These calculated values have been blurred a little, so none is exact

{"compound": "4H-SiC", "space_group": "P63mc", "system": "C atom at an interstitial site", "method": "approximate HSE06", "ε(0/-1) − E_V [eV]": 2.64}
{"compound": "β-Si3N4", "system": "one O atom in an interstitial position directly beside substitutional Al on the Si site", "method": "approximate HSE06", "position of the 0/-1 level above the VBM [eV]": 0.58}
{"compound": "cubic ZnS", "system": "Ag substituting for Zn paired with one Na atom in place of a host Zn atom at nearest-neighbour distance", "method": "approximate HSE06", "-1/-2 level, VBM-referenced [eV]": 1.17}
{"compound": "monoclinic ZrO2", "space_group": "P21/c", "system": "Ge on Zr's site", "method": "approximate HSE06", "location of ε(+1/0) above the valence band edge [eV]": 0.27}
{"compound": "wurtzite AlN", "space_group": "P63mc", "system": "C on N's site next to O on N's site", "method": "approximate HSE06", "transition level above valence band (0/-2) [eV]": 5.69}
{"compound": "rutile SnO2", "system": "N on the O site", "method": "approximate HSE06", "remark": "N_O(+5) can rearrange into a lower defect; N_O(+5) may not be converged; N_O(+4) may not be converged; the host may rearrange around N_O(+4); the host may rearrange around N_O(+5)", "+5/+4 charge-state transition energy above the VBM [eV]": 0.32}
{"compound": "monoclinic HfO2", "space_group": "P21/c", "system": "W atom occupying a Hf site beside substitutional La on the Hf sublattice", "method": "approximate HSE06", "remark": "some electrons of La_Hf–W_Hf(-4) may be the host's own", "-2/-4 thermodynamic level (from VBM) [eV]": 5.77}
{"compound": "α-quartz SiO2", "space_group": "P3221", "system": "nearest-neighbour configuration of a single Mg atom replacing Si and Hf occupying one Si site", "method": "approximate HSE06", "transition level for -1/-2 relative to the VBM [eV]": 3.77}